Estimates, from a fitted model

Table. ML-estimated bulk modulus [GPa].
Ta3Ge is 200
Si0.96Al0.04O1.984H0.019 is 64
RuW4 is 320
RuMnO3 is 180
BaO6 (Fddd, No. 70) is 26
ZrTa4Ni2Sn6 is 140
Tl1.67Cd0.33Mn2O7 is 200
Ga2HgSe2.8S1.2 is 42
NiRuCoMn is 190
SmZrGe is 80
AlInO3 is 210
Na2ZnS2 is 35
YbGe3 is 75
Bi3ORu (R3m) is 75
CuBiGeO is 54
Eu4P2O is 58